Task: estimate the ML-DFT (r2SCAN) result for InGaIrO6 (P-31c, no. 163).
Answer: effective mass (holes) 3.10 m₀